Learned estimates of DFT results

We ran ML-r2SCAN+rVV10 on amorphous TiO₂-TeO₂ (33 mol% TeO₂, balance TiO₂) (remark: a learned potential made the glass) and found that its formation energy is -2.5 eV/atom.
We ran ML-r2SCAN on Cr solute in hcp Co at 600 K and found that its free energy of segregation to grain boundaries is -0.2 eV.
We ran ML-r2SCAN with HSE06 band edges on Ni at the Li position (NiLi) in Li₁₄O₁₄Pb₃Rb₂ (Immm) (remark: further charges may be stable) and found that its transition level above valence band (0/-1) is 3.3 eV.
When Sn₄Sr₃Zr₂ (P2₁/c) is calculated with ML-r2SCAN, the shear modulus is 31 GPa.
We ran ML-r2SCAN+U on KMo2(PO4)3 (I41) and found that its estimated band gap is 1.8 eV.
We ran ML-HSE06 with spin–orbit coupling on the In₀.₆₈₇₅Al₀.₃₁₂₅As/In₀.₃₇₅Al₀.₆₂₅As interface grown on AlP₀.₅Sb₀.₅(001) (remark: this method failed a lab check) and found that its electron barrier from the first layer into the second is 0.5 eV.
When Au₂HfSc₉ (P4/mmm) is calculated with ML-r2SCAN, the formation energy is -0.2 eV per atom.
When a (101̄0)-oriented surface of Mo₃S₈ (P3m1) (from the bulk band edges) is calculated with ML-HSE06, the ionization potential is 5.7 eV.
When AgNi₂O₆Te (P1) is calculated with ML-r2SCAN+U, the shear modulus is 54 GPa.
When the (01-13) surface of AgAlP (P-3m1) is calculated with ML-r2SCAN, the surface energy is 0.6 J/m².
We ran ML-r2SCAN+rVV10 on a neutral Se vacancy in GeAsSe3 (P-31m) (Se-rich) and found that its formation energy is 1.0 eV.
When a (010)-oriented surface of B₃CoNb₂W (Cmcm) is calculated with ML-r2SCAN, the surface energy is 3.6 J/m².
When amorphous Hf81Ti11Si8 oxide is calculated with ML-r2SCAN+rVV10 (remark: a learned potential made the glass), the Young's modulus is 140 GPa.
When C₄PdZr₆ (P2₁/c) is calculated with ML-r2SCAN, the bulk modulus is 173 GPa.
When Fe at the Co position (FeCo) in CoRb₂S₂ (Ibam) (growth conditions giving the lowest defect formation energy) is calculated with ML-r2SCAN+rVV10 with HSE06 band edges (remark: further charges may be stable), the formation energy with Fermi level in mid gap is 0.5 eV.
When AgCo₃Cr₄LaS₁₂ (C2/m) is calculated with ML-r2SCAN, the mean electron effective mass is 3 electron masses.
We ran ML-r2SCAN on AlLiS₄Zn₂ (I4̄) and found that its shear modulus is 30 GPa.
We ran ML-r2SCAN+rVV10 on Ge2Bi4PbS11 (Cmcm) and found that its estimated band gap is 1.5 eV.
When migration of the Pd vacancy in PdZr (Pm3̄m) (path: the easiest) is calculated with ML-r2SCAN on a learned potential's paths, the migration barrier is 0.7 eV.
We ran ML-r2SCAN on Sr2Ca6Cu6Bi2P5 (P2/c) and found that its formation energy is -0.9 eV per atom.
We ran ML-r2SCAN on a (112̄0)-oriented surface of B₂CoO₆Sc (R3̄) and found that its ionization potential is 6.8 eV.
When amorphous Se₃₅Sb₃₂Zn₂₀Si₁₃ is calculated with ML-r2SCAN+rVV10 (remark: a learned potential made the glass), the Young's modulus is 34 GPa.
When O₁₁Tl₄ (Pc) is calculated with ML-r2SCAN+U, the hole mass is 5 m_e.
We ran ML-r2SCAN on Nb₃Ir deposited on a-HfO₂ (remark: a learned potential made the glass; this method failed a lab check) and found that its effective work function is 3.8 eV.